Properties predicted by machine learning for real and hypothetical materials (not simulated directly).

With ML-r²SCAN, we obtain for AlIr$_{3}$ in I-43m a bulk modulus B$_{0}$ of 298 GPa.